# A fitted model's guesses for known or invented materials (not first-principles results)

Calculations on AgNO$_3$ [Pnma] with ML-DFT-r2SCAN yield a shear modulus μ of 9.1 GPa.
Calculations on Hf$_2$LuCaN$_4$ [R-3m] with ML-DFT-r2SCAN yield a shear modulus μ of 160 GPa.
With ML-DFT-r2SCAN, we obtain for HfSc$_3$H$_8$ [Pm-3m] a shear modulus μ of 74 GPa.
Calculations on ScCoCu$_2$O$_5$ [C2/m] with ML-r2SCAN+U yield a shear modulus μ of 58 GPa.